Estimated by a model fitted to DFT

## 4H-SiC, nearest-neighbor pair of a missing Si atom and a Si atom occupying a C site
ML-predicted HSE06 results
neutral binding energy: 2.62 eV

## monoclinic HfO2, K interstitial beside Si in place of one O atom
ML-HSE06 results
binding energy in the neutral charge state: 2.89 eV

## β-Ga2O3, In on Ga's site next to interstitial Cu
surrogate HSE06 results
Fermi-level-dependent binding energy at mid-gap: 0.04 eV

## monoclinic ZrO2, nearest-neighbor pair of W replacing a Zr atom and C in place of one O atom
estimated HSE06 results
binding energy (positive if they attract) (C_O(+6) + W_Zr(+2) → C_O–W_Zr(+8)): -1.92 eV

## alpha-Al2O3, Fe_Al substitution next to a Fe_Al substitution
surrogate HSE06 results
binding energy (positive if they attract) (Fe_Al(+1) + Fe_Al(+1) → Fe_Al–Fe_Al(+2)): -0.21 eV